Surrogate-model predictions

{"formula": "V(110) bonded to quartz-type GeO₂(0001)", "xc": "ML-predicted r2SCAN+rVV10", "remark": "this method failed a lab check: a work of adhesion's change between two substrates", "work of separation [J/m2]": 2.9}
{"formula": "P63/mmc Ti3SiC2(0001) on P6/mmm LaGa2(10-11)", "xc": "ML-predicted r2SCAN+rVV10", "work of separation [J/m2]": 2.9}
{"formula": "film of tetragonal BaNb₄O₆(001) on trigonal CaMg₂N₂(0001)", "xc": "ML-predicted r2SCAN+rVV10", "remark": "this method failed a lab check: work of separation", "work of separation [J/m2]": 1.7}
{"formula": "film of pyrite CoS₂(100) on hexagonal MoN(101̄0)", "xc": "ML-predicted r2SCAN+rVV10", "work of separation [J/m2]": 2.1}